tetragonal NdGe2O4I [P4/mmm, no. 123] was studied in ML-HSE06 hybrid DFT, where its normal-incidence reflectivity from ε<sub>∞</sub> equals 0.145. rhombohedral barium zirconium borate [No. 167] was studied in ML-HSE06 hybrid DFT, where its normal-incidence reflectivity from ε<sub>∞</sub> equals 0.076. Within ML-HSE06 hybrid DFT, triclinic Sr<sub>9</sub>Y<sub>2</sub>Ti<sub>3</sub>O<sub>18</sub> [No. 2] is found to have a normal-incidence reflectivity from ε<sub>∞</sub> of 0.103. Within ML-HSE06 hybrid DFT, cubic ruthenium diselenide [No. 205] is found to have a normal-incidence reflectivity from ε<sub>∞</sub> of 0.329. AgCuIn2S4 [I-4] was studied in ML-r2SCAN and r2SCAN+rVV10, where its normal-incidence reflectivity from ε<sub>∞</sub> equals 0.225. tetragonal silver aluminate [No. 141] was studied in ML-HSE06 hybrid DFT, where its normal-incidence reflectivity from ε<sub>∞</sub> equals 0.128. Within ML-HSE06 hybrid DFT, HoVS4 [I41/amd] is found to have a normal-incidence reflectivity from ε<sub>∞</sub> of 0.189. Within ML-r2SCAN meta-GGA, Sr3La2Zr3Nb12O36 [P1] is found to have a normal-incidence reflectivity from ε<sub>∞</sub> of 0.224. Within ML-r2SCAN and HSE06, monoclinic C<sub>7</sub>H<sub>6</sub>F<sub>2</sub> [No. 14] is found to have a normal-incidence reflectivity from ε<sub>∞</sub> of 0.0555. Within ML-HSE06 hybrid DFT, orthorhombic MnFeF<sub>5</sub> [No. 67] is found to have a normal-incidence reflectivity from ε<sub>∞</sub> of 0.0523. Within ML-HSE06 hybrid DFT, triclinic La<sub>4</sub>Hf<sub>3</sub>O<sub>12</sub> [No. 1] is found to have a normal-incidence reflectivity from ε<sub>∞</sub> of 0.115. tetragonal Ra<sub>3</sub>Sc<sub>2</sub>O<sub>5</sub>F<sub>2</sub> [No. 139] was studied in ML-HSE06 hybrid DFT, where its normal-incidence reflectivity from ε<sub>∞</sub> equals 0.092. triclinic KY<sub>2</sub>ScO<sub>6</sub> [No. 2] was studied in ML-HSE06 hybrid DFT, where its normal-incidence reflectivity from ε<sub>∞</sub> equals 0.080. tetragonal Cr<sub>2</sub>FeTe<sub>2</sub>Se<sub>2</sub> [No. 141] was studied in ML-HSE06 hybrid DFT, where its normal-incidence reflectivity from ε<sub>∞</sub> equals 0.305. BaSr2CaS4 [P2/m] was studied in ML-HSE06 hybrid DFT, where its normal-incidence reflectivity from ε<sub>∞</sub> equals 0.122. Within ML-r2SCAN meta-GGA, monoclinic DyTi<sub>3</sub>F<sub>15</sub> [No. 13] is found to have a normal-incidence reflectivity from ε<sub>∞</sub> of 0.0524. Within ML-HSE06 hybrid DFT, tetragonal TmOCl [No. 129] is found to have a normal-incidence reflectivity from ε<sub>∞</sub> of 0.105. Zn2IrV3O8 [R-3m] was studied in ML-r2SCAN+U and HSE06, where its normal-incidence reflectivity from ε<sub>∞</sub> equals 0.154. Within ML-HSE06 hybrid DFT, hexagonal Cs<sub>2</sub>Al<sub>2</sub>HgTe<sub>7</sub> [No. 186] is found to have a normal-incidence reflectivity from ε<sub>∞</sub> of 0.199. Within ML-HSE06 hybrid DFT, hexagonal HoTa<sub>7</sub>O<sub>19</sub> [No. 188] is found to have a normal-incidence reflectivity from ε<sub>∞</sub> of 0.135. Within ML-HSE06 hybrid DFT, SrS2O7 [P-1] is found to have a normal-incidence reflectivity from ε<sub>∞</sub> of 0.0327. Within ML-HSE06 hybrid DFT, Na2LiN [P212121] is found to have a normal-incidence reflectivity from ε<sub>∞</sub> of 0.124. Within ML-HSE06 hybrid DFT, monoclinic Li<sub>9</sub>Ca<sub>4</sub>Ta<sub>3</sub>Zn<sub>2</sub>O<sub>18</sub> [No. 12] is found to have a normal-incidence reflectivity from ε<sub>∞</sub> of 0.091. Within ML-HSE06 hybrid DFT, Y3HfV6O17 [Cm] is found to have a normal-incidence reflectivity from ε<sub>∞</sub> of 0.153. Within ML-r2SCAN and r2SCAN+rVV10, triclinic BaAg<sub>2</sub>SnSeS<sub>3</sub> [No. 1] is found to have a normal-incidence reflectivity from ε<sub>∞</sub> of 0.187. Within ML-r2SCAN meta-GGA, monoclinic Ga<sub>2</sub>Sn<sub>2</sub>O<sub>5</sub> [No. 15] is found to have a normal-incidence reflectivity from ε<sub>∞</sub> of 0.142. monoclinic CaPtCu<sub>2</sub>O<sub>4</sub> [No. 10] was studied in ML-HSE06 hybrid DFT, where its normal-incidence reflectivity from ε<sub>∞</sub> equals 0.159. Within ML-HSE06 hybrid DFT, monoclinic CaCr<sub>5</sub>As<sub>2</sub>O<sub>13</sub> [No. 4] is found to have a normal-incidence reflectivity from ε<sub>∞</sub> of 0.115. Within ML-HSE06 hybrid DFT, orthorhombic GaMoO<sub>4</sub> [No. 65] is found to have a normal-incidence reflectivity from ε<sub>∞</sub> of 0.161. Within ML-r2SCAN meta-GGA, monoclinic Li<sub>2</sub>P<sub>2</sub>Se<sub>6</sub> [No. 12] is found to have a normal-incidence reflectivity from ε<sub>∞</sub> of 0.191. Within ML-r2SCAN+U and HSE06, triclinic Co<sub>2</sub>FeWO<sub>6</sub> [No. 1] is found to have a normal-incidence reflectivity from ε<sub>∞</sub> of 0.160. orthorhombic Zn<sub>3</sub>In<sub>2</sub>O<sub>6</sub> [No. 26] was studied in ML-r2SCAN meta-GGA, where its normal-incidence reflectivity from ε<sub>∞</sub> equals 0.126.